Q: What does ML-r2SCAN meta-GGA give for BaLi₃NaO₁₂W₃ [P1̄]?
A: The magnetic moment is 0.000 μB/atom.

Q: What does ML-r²SCAN + SOC give for LiTbBr4 [P2/m]?
A: The linear spin-splitting coefficient of the conduction band is 0.0000 eV Å.

Q: What does ML-r²SCAN+rVV10 give for rhombohedral B₁₃C₂(0001) on α-Pt₂Si(112)?
A: The ΔΦ (B₁₃C₂ relative to Pt₂Si) is -0.10 eV.

Task: estimate the ML-r2SCAN meta-GGA result for ErLa2Co9 [P-6m2].
Answer: D(EF) 0.91 per eV per atom

Task: estimate the ML-r²SCAN and HSE06 result for EuVO4 [I41/amd].
Answer: lattice contribution to the static dielectric constant 8.2

Q: What does ML-r²SCAN with HSE06 band edges give for a Sb substitutional on Ge (Sb_Ge) in Ca₅Ge₃O₁₁ [P1̄] (in the growth environment that most promotes this defect) (remark: further charges may be stable)?
A: The defect formation energy of the +1 charge state for EF at the valence band edge is -1.67 eV.

Q: What does ML-r2SCAN meta-GGA give for Bi₂O₄Pb [C2] (absolute temperature 300 K)?
A: The median free path of the heat carriers is 9.7 nm.

Task: estimate the ML-r²SCAN shifted to the HSE06 gap result for Li6MnBr8 [Fm-3m].
Answer: photon energy hν at the 1 per micron onset of direct absorption 5.50 eV